Surrogate-model predictions for real and hypothetical materials.

When Cd<sub>2</sub>ZnSe<sub>2</sub>S (Aea2) is calculated with ML-DFT-r2SCAN, the effective mass of the electron polaron is 0.140 m_e. When Tl4O3 (P21/m) is calculated with ML-r2SCAN+rVV10 and r2SCAN, the effective mass of the electron polaron is 0.358 m_e. When YGa<sub>6</sub>Sb<sub>3</sub>Se<sub>6</sub> (P6<sub>3</sub>mc) is calculated with ML-DFT-r2SCAN, the effective mass of the electron polaron is 0.171 m_e. We ran ML-DFT-r2SCAN on GaF<sub>3</sub> (P1) and found that its effective mass of the electron polaron is 1.14 m_e. When Ba<sub>3</sub>(BO<sub>3</sub>)<sub>2</sub> (R-3c) is calculated with ML-DFT-r2SCAN, the effective mass of the electron polaron is 1.07 m_e. When Cu<sub>2</sub>CdGeTe<sub>2</sub>Se<sub>2</sub> (C2) is calculated with ML-DFT-r2SCAN, the effective mass of the electron polaron is 0.064 m_e. We ran ML-DFT-r2SCAN on Nd<sub>2</sub>NBr<sub>3</sub> (C2/m) and found that its effective mass of the electron polaron is 2.64 m_e. When CdHgS2 (R3m) is calculated with ML-DFT-r2SCAN, the effective mass of the electron polaron is 0.074 m_e. When MnInAlSe<sub>4</sub> (Aea2) is calculated with ML-r2SCAN+rVV10 and r2SCAN, the effective mass of the electron polaron is 0.342 m_e. When Ba<sub>3</sub>HfNiSn<sub>6</sub>As<sub>2</sub>O<sub>21</sub> (Cm) is calculated with ML-DFT-r2SCAN, the effective mass of the electron polaron is 0.72 m_e. We ran ML-r2SCAN+rVV10 and r2SCAN on Zn<sub>5</sub>In<sub>2</sub>O<sub>8</sub> (I-4m2) and found that its effective mass of the electron polaron is 0.217 m_e. When Mn2ZnSiSSe3 (Cm) is calculated with ML-DFT-r2SCAN, the effective mass of the electron polaron is 0.95 m_e.